# Values estimated by a neural network for materials that may not exist

Calculations on Zr6Nb9Co10Mo5 in R-3m with ML-r2SCAN yield an intraband plasma frequency of 2.01 eV.

With ML-r2SCAN, we obtain for Pd$_{3}$Al$_{12}$Sc$_{2}$Hf in Pmn2$_{1}$ an intraband plasma frequency of 3.29 eV.

Calculations on Ca2Cu15Mg2 in R-3m with ML-r2SCAN yield an intraband plasma frequency of 5.36 eV.

With ML-r2SCAN+rVV10, from the Fermi surface, we obtain for Ta7B8Se2S6 in P3m1 an average unscreened plasma frequency of 2.72 eV.

Calculations on Co$_{2}$Y in Fd$\bar{3}$m with ML-r2SCAN yield an intraband plasma frequency of 3.23 eV.

Calculations on Sn$_{4}$AsSe$_{6}$ in Cc with ML-r2SCAN+rVV10 yield an intraband plasma frequency of 1.38 eV.

Calculations on YSc4NbSe8 in P2/m with ML-r2SCAN+rVV10 yield an intraband plasma frequency of 1.60 eV.

Calculations on Pt$_{4}$Pd$_{4}$Hf in P$\bar{3}$m1 with ML-r2SCAN yield an intraband plasma frequency of 4.91 eV.

With ML-r2SCAN, we obtain for Al$_{5}$Au$_{3}$Y$_{2}$ in Cmc2$_{1}$ an intraband plasma frequency of 3.39 eV.

Calculations on InCuNiMn in F$\bar{4}$3m with ML-r2SCAN yield an intraband plasma frequency of 7.06 eV.

With ML-r2SCAN, we obtain for Zn$_{2}$PdSc$_{3}$ in P$\bar{3}$m1 an intraband plasma frequency of 4.12 eV.

Calculations on Rh$_{3}$Zn$_{12}$Al$_{2}$Ta in I4/mmm with ML-r2SCAN yield an intraband plasma frequency of 3.65 eV.

With ML-r2SCAN, we obtain for Pd$_{12}$MnV$_{3}$ in P4/mmm an intraband plasma frequency of 3.13 eV.

With ML-r2SCAN, we obtain for Co3IrAu in Cmcm an intraband plasma frequency of 4.86 eV.

With ML-r2SCAN, we obtain for MgCaSr$_{5}$ in P4/mmm an intraband plasma frequency of 2.43 eV.

With ML-r2SCAN, we obtain for Ag$_{3}$ErSc$_{4}$ in P4/mmm an intraband plasma frequency of 3.80 eV.

Calculations on Ge2Te3 in R-3m with ML-r2SCAN+rVV10, from the Fermi surface yield an average unscreened plasma frequency of 4.54 eV.

With ML-r2SCAN, we obtain for GaPdSr$_{3}$ in Pmmn an intraband plasma frequency of 2.48 eV.

Calculations on PtHf$_{2}$Ge$_{2}$ in C2/m with ML-r2SCAN yield an intraband plasma frequency of 2.83 eV.

With ML-r2SCAN, we obtain for Sc$_{4}$Y$_{9}$La$_{3}$Ge$_{8}$ in P2$_{1}$2$_{1}$2$_{1}$ an intraband plasma frequency of 1.16 eV.

With ML-r2SCAN, we obtain for Au$_{15}$W$_{3}$Bi$_{4}$Ga$_{2}$Mg$_{2}$ in P$\bar{3}$m1 an intraband plasma frequency of 3.87 eV.

Calculations on Y$_{2}$MgCs$_{3}$S$_{6}$ in R$\bar{3}$m with ML-r2SCAN+rVV10 yield an intraband plasma frequency of 1.30 eV.

With ML-r2SCAN, we obtain for RhNiYGe$_{2}$ in P4/nmm an intraband plasma frequency of 4.05 eV.

Calculations on Zn$_{9}$Pd$_{3}$Ba in P$\bar{6}$m2 with ML-r2SCAN yield an intraband plasma frequency of 5.01 eV.